Machine-learning estimates, not calculations

At the ML-HSE06 level, a Be interstitial defect neighboring a vanadium interstitial defect in monoclinic HfO2 shows a binding energy (positive if they attract) (Be_i(+2) + vanadium_i(+1) → Be_i–vanadium_i(+3)) of -0.14 eV. According to ML-HSE06, a substitutional As impurity at the C site neighboring a substitutional vanadium impurity at the Si site in 4H-SiC (remark: shallow levels aren't counted) has a transition level below conduction band (+2/+1) of 2.48 eV. At the ML-estimated HSE06 level, an O vacancy neighboring a Li interstitial defect in α-quartz SiO2 in P3221 shows a binding energy (positive if they attract) (v_O(+2) + Li_i(+1) → v_O–Li_i(+3)) of -1.63 eV. At the surrogate HSE06 level, As hopping between interstitial positions in corundum Al2O3 (charge state +1) shows a migration barrier of 2.18 eV. At the ML-estimated HSE06 level, a substitutional As impurity at the Al site neighboring a substitutional P impurity at the N site in 2H-AlN shows a binding energy (positive if they attract) (Fermi level at mid-gap) of 0.86 eV. According to ML-estimated HSE06, a substitutional Sc impurity at the Ga site neighboring a Be interstitial defect in monoclinic Ga2O3 has a binding energy (positive if they attract) (Fermi level at mid-gap) of 0.07 eV.